# Learned estimates of DFT results for real and hypothetical materials (not simulated directly)

According to ML-r²SCAN+rVV10, bilayer Zr2PS2 (remark: this method failed a lab check) has a work of separation of 0.327 J/m^2.
At the ML-r²SCAN+rVV10 level, 2L-ZnAl2Se4 (SG 160) (remark: this method failed a lab check) shows a work of separation of 0.323 J/m^2.
According to ML-r²SCAN+rVV10, BL Sb4Te3Se3 (remark: this method failed a lab check) has a work of separation of 0.310 J/m^2.
According to ML-r²SCAN+rVV10, BL Ca2CoO2Br2 (remark: this method failed a lab check) has a work of separation of 0.297 J/m^2.
According to ML-r²SCAN+rVV10, BL CuSeGe (remark: this method failed a lab check) has a work of separation of 0.398 J/m^2.
At the ML-r²SCAN+rVV10 level, BL CrPS3 (remark: this method failed a lab check) shows a work of separation of 0.270 J/m^2.
According to ML-r²SCAN+rVV10, bilayer CuCl(OH) (remark: this method failed a lab check) has a work of separation of 0.449 J/m^2.
At the ML-r²SCAN+rVV10 level, BL AgInSb2Se6 (remark: this method failed a lab check) shows a work of separation of 0.340 J/m^2.
According to ML-r²SCAN+rVV10, bilayer Sn2CS2 (remark: this method failed a lab check) has a work of separation of 0.303 J/m^2.
According to ML-r²SCAN+rVV10, BL CuS (remark: this method failed a lab check) has a work of separation of 0.382 J/m^2.
At the ML-r²SCAN+rVV10 level, BL MnI2 (remark: this method failed a lab check) shows a work of separation of 0.198 J/m^2.
According to ML-r²SCAN+rVV10, BL TaNiS3 (remark: this method failed a lab check) has a work of separation of 0.342 J/m^2.
According to ML-r²SCAN+rVV10, bilayer Zr5P2Te4 (remark: this method failed a lab check) has a work of separation of 0.381 J/m^2.
At the ML-r²SCAN+rVV10 level, bilayer Nb2PtS6 (remark: this method failed a lab check) shows a work of separation of 0.352 J/m^2.
According to ML-r²SCAN+rVV10, BL GaGeS3 (remark: this method failed a lab check) has a work of separation of 0.254 J/m^2.
According to ML-r²SCAN+rVV10, BL LiGeTaO3F(OH) (remark: this method failed a lab check) has a work of separation of 0.545 J/m^2.
According to ML-r²SCAN+rVV10, bilayer CoSe(OH) (remark: this method failed a lab check) has a work of separation of 0.504 J/m^2.
At the ML-r²SCAN+rVV10 level, bilayer AgCSeO3F3 (remark: this method failed a lab check) shows a work of separation of 0.191 J/m^2.
At the ML-r²SCAN+rVV10 level, BL ZnGeSe3 (remark: this method failed a lab check) shows a work of separation of 0.275 J/m^2.
At the ML-r²SCAN+rVV10 level, bilayer CdBr2 (remark: this method failed a lab check) shows a work of separation of 0.185 J/m^2.
At the ML-r²SCAN+rVV10 level, BL WAg2S4 (remark: this method failed a lab check) shows a work of separation of 0.235 J/m^2.
According to ML-r²SCAN+rVV10, BL BiCl3 (remark: this method failed a lab check) has a work of separation of 0.192 J/m^2.
At the ML-r²SCAN+rVV10 level, BL NiI2 (remark: this method failed a lab check) shows a work of separation of 0.228 J/m^2.
At the ML-r²SCAN+rVV10 level, BL CaSnS4 (remark: this method failed a lab check) shows a work of separation of 0.304 J/m^2.
According to ML-r²SCAN+rVV10, BL PbBi2Te4 (remark: this method failed a lab check) has a work of separation of 0.307 J/m^2.
At the ML-r²SCAN+rVV10 level, BL CaMgP2Se6 (remark: this method failed a lab check) shows a work of separation of 0.222 J/m^2.
At the ML-r²SCAN+rVV10 level, BL ZnSb2O4 (remark: this method failed a lab check) shows a work of separation of 0.388 J/m^2.
According to ML-r²SCAN+rVV10, BL NbOsS4 (remark: this method failed a lab check) has a work of separation of 0.370 J/m^2.
According to ML-r²SCAN+rVV10, bilayer AsS2 (remark: this method failed a lab check) has a work of separation of 0.286 J/m^2.
According to ML-r²SCAN+rVV10, BL PdSe (remark: this method failed a lab check) has a work of separation of 0.573 J/m^2.
According to ML-r²SCAN+rVV10, BL V2CO2 (remark: this method failed a lab check) has a work of separation of 0.457 J/m^2.
According to ML-r²SCAN+rVV10, bilayer AgTeCl (remark: this method failed a lab check) has a work of separation of 0.350 J/m^2.